Q: What does ML-r2SCAN with HSE06 band edges give for a Pd interstitial (Pdᵢ) in tetragonal Dy₂PdGeO₆ [P4̄m2] (remark: further charges may be stable; 4f levels left out)?
A: The transition level ε(0/−1) measured from the VBM is 2.54 eV.

Q: What does ML-r2SCAN with HSE06 band edges give for Mg replacing Ga (Mg_Ga) in cubic Ga₈As₇P [F4̄3m] (remark: further charges may be stable)?
A: The transition level ε(0/−1) measured from the VBM is 0.03 eV.